At the ML-r2SCAN+rVV10 level, a NaI(100)/RbH(100) stack (remark: this method failed a lab check) shows a W_sep of 0.25 J/m².
At the ML-r2SCAN+rVV10 with HSE06 band edges level, an AlB2-type YSi2(11-20)/MgMoN2(0001) Schottky contact (remark: this method failed a lab check) shows an electron Schottky barrier of 1.44 eV.
At the ML-r²SCAN level, a Rb2PbF6(0001) slab in P-3m1, trigonal shows a VBM depth below vacuum of 8.62 eV.
According to ML-r2SCAN with hybrid band edges, an a-Ga0.5Hf0.5O1.07N0.46/single-layer MoS2 gate stack (remark: a learned potential made the glass; this method failed a lab check) has a conduction band step from MoS2 to Ga0.5Hf0.5O1.07N0.46 of 1.42 eV.
According to ML-r2SCAN+rVV10, a ScN(100)/Te2O5(100) stack (remark: this method failed a lab check) has a W_sep of 1.27 J/m².
At the ML-r2SCAN+rVV10 level, bilayer TaSn2Se3 (remark: this method failed a lab check) shows a work of separation W_sep of 0.381 J/m².
According to ML-HSE06, Ba3LaAcS6 in R-3c, rhombohedral has a high-frequency dielectric constant of 4.89.
At the ML-r²SCAN level, Hf2CuGa3 in P3m1 shows a bulk modulus B of 131 GPa.
At the ML-r2SCAN+rVV10 level, the (11-2) surface of Mn7Rh3 in C2/m shows an E_vac − E_F of 4.59 eV.
At the ML-r²SCAN level, GaP(100) contacted by TiCu2Al shows a γ_int of 0.76 J/m².
At the ML-r2SCAN+rVV10 level, K8AuI3Br4 in Cm, monoclinic shows a bulk modulus B of 15.2 GPa.
According to ML-r²SCAN, SrNb15N16 in Fmm2, orthorhombic has a shear modulus of 187 GPa.